Surrogate-model predictions

Ca2Si(011) [Pnma] on top of TlAgTe(100) [Pnma] | surrogate r2SCAN+rVV10 | work of separation: 1.38 J/m²